## NpY$_{2}$Rb$_{3}$Se$_{6}$ (space group C2/m)
ML-r²SCAN+rVV10 results
bulk modulus K: 40 GPa

## Zr$_{12}$Si$_{8}$SeS$_{3}$ (space group Pmmn)
ML-r2SCAN results
bulk modulus K: 134 GPa